Machine-learning estimates for materials that may not exist (not calculations)

| Crystal | Symmetry | Functional | Tensile surface stress averaged over directions [N/m] |
|---|---|---|---|
| (101) SrLaNi2As2 surface | P1 | ML-r²SCAN+rVV10 | 0.59 |